Machine-learning estimates, not calculations

Q: What does surrogate r²SCAN+rVV10 give for Fm-3m RbBr(100) on P-3m1 Hf2N2S(01-11)?
A: The work of separation per unit area is 0.32 J m⁻².